Machine-learning estimates, not calculations

| formula | space group | case | theory | remark | result |
|---|---|---|---|---|---|
| zinc-blende InP | - | complex of an oxygen atom occupying a phosphorus site and a Sc_In substitution | surrogate HSE06 | - | stabilization energy of the pair in O_P(+1) + Sc_In(0) → O_P–Sc_In(+1) 0.41 eV |
| α-quartz SiO2 | - | complex of antimony replacing a silicon atom and a K_i interstitial | surrogate HSE06 | - | Fermi-level-dependent binding energy at mid-gap -0.04 eV |
| ZnSe | F-43m | C on interstitial sites in the +2 charge state, zinc-blende | ML-predicted HSE06 | - | activation energy for migration 0.96 eV |
| A-type La2O3 | - | Mo_La substitutional defect next to Te substituting for O | ML-predicted HSE06 | - | reaction energy gain for Mo_La(-1) + Te_O(0) → Mo_La–Te_O(-1) 1.56 eV |
| monoclinic HfO2 | - | V_O-Ni_i pair | estimated HSE06 | - | binding energy of the pair in charge state -2 1.56 eV |
| 2H-MoS2 | - | 1NN complex of Mg substituting for Mo with the Mg_Mo substitutional defect | ML-predicted HSE06 | shallow levels aren't counted | transition level above valence band (0/-1) 0.37 eV |
| bixbyite In2O3 | - | substitutional Ta on the In site immediately neighbouring substitutional Fe on the In site | surrogate HSE06 | shallow levels aren't counted | transition level for +2/+1 relative to the VBM 1.61 eV |
| hafnon, HfSiO4 | - | Si on Hf's site next to interstitial F | surrogate HSE06 | - | equilibrium binding energy at the conduction band's bottom -0.23 eV |
| HfZrO4 | Pc | one Sr atom in place of a host Zr atom and an interstitial F atom on neighbouring sites, an ordered alloy | ML-HSE06 | - | binding energy of the neutral pair 1.47 eV |
| BN | F-43m | B on N's site next to La on B's site | ML-predicted HSE06 | - | binding energy, neutral complex from neutral partners 1.48 eV |
| α-quartz GeO2 | P3121 | cobalt interstitial paired with an iron atom at an interstitial site | ML-predicted HSE06 | - | binding energy (positive if they attract) (Co_i(-1) + Fe_i(0) → Co_i–Fe_i(-1)) 0.57 eV |
| alpha-Al2O3 | - | N_i interstitial beside sodium on the aluminum site | estimated HSE06 | shallow levels aren't counted | transition level above valence band (+1/0) 1.3 eV |
| 4H-SiC | - | Ti substituting for C paired with Sn substituting for Si at nearest-neighbour distance | ML-predicted HSE06 | - | binding energy (positive if they attract) (Sn_Si(0) + Ti_C(-1) → Sn_Si–Ti_C(-1)) 0.21 eV |
| cuprite Cu2O | - | N_O-Sc_Cu complex | estimated HSE06 | shallow levels aren't counted | transition level above valence band (+1/0) 1.74 eV |
| wurtzite GaN | P63mc | F on the N site next to a Ni atom occupying a Ga site | ML-estimated HSE06 | - | binding energy of the complex formed via F_N(0) + Ni_Ga(-1) → F_N–Ni_Ga(-1) 0.85 eV |
| diamond cubic Si | - | Se substituting for Si paired with one Ag atom in place of a host Si atom at nearest-neighbour distance | estimated HSE06 | - | Fermi-level-dependent binding energy at the conduction band's bottom 2.04 eV |
| 2H-AlN | - | nearest-neighbor pair of a Sc_Al substitution and magnesium in place of one aluminum atom | estimated HSE06 | - | binding energy (positive if they attract) (Mg_Al(-1) + Sc_Al(0) → Mg_Al–Sc_Al(-1)) 0 eV |
| Au | - | Au-site As with an adjacent Au vacancy, fcc | surrogate r2SCAN | - | migration enthalpy 0.31 eV |
| β-Si3N4 | - | Sb replacing a Si atom paired with a Li_i interstitial | estimated HSE06 | shallow levels aren't counted | (+2/0) level measured from the valence band maximum 2.66 eV |
| zinc-blende CdTe | - | P on Te's site next to Se on Te's site | surrogate HSE06 | shallow levels aren't counted | position of the +1/-1 level above the VBM 0.18 eV |
| zinc-blende GaP | F-43m | Cl_P-Zr_Ga complex | surrogate HSE06 | shallow levels aren't counted | +3/+2 level, VBM-referenced 0.74 eV |
| orthorhombic Si2N2O | - | Zn atom occupying a Si site next to interstitial C | estimated HSE06 | shallow levels aren't counted | (0/-1) level measured from the valence band maximum 2.51 eV |
| zinc-blende GaAs | F-43m | Hf occupying one Ga site in the first coordination shell of the Na_i defect | ML-estimated HSE06 | shallow levels aren't counted | +2/0 charge-state transition energy above the VBM 1.22 eV |
| monoclinic ZrO2 | P21/c | Sc on Zr's site next to a vacancy of Zr | surrogate HSE06 | - | neutral-state association energy -0.2 eV |